crystal  space group  system  theory  remark  result
Ag2CdGeTe2S2  C2  Te vacancy, in the growth that favours it most  ML-r²SCAN with HSE06 band edges  further charges may be stable  defect formation energy E^f for a mid-gap Fermi level 1.4 eV
Zn2SnSiAs4  I-4  La substitutional on Sn, defect formation energy minimized over growth conditions  ML-r²SCAN with HSE06 band edges  further charges may be stable  defect formation energy E^f for a mid-gap Fermi level 2.3 eV
Ag2CdSnTe3Se  Cm  interstitial H atom  an ML model of the study of a defect (r²SCAN+rVV10, against HSE06's band edges)  further charges may be stable  ΔHf of the defect at EF = E_VBM + Eg/2 in its most favorable growth limit 1.4 eV
BaGeTeO6  P312  Mg substitutional on Te, defect formation energy minimized over growth conditions  ML-r²SCAN with HSE06 band edges  further charges may be stable  defect formation energy E^f for a mid-gap Fermi level 4.9 eV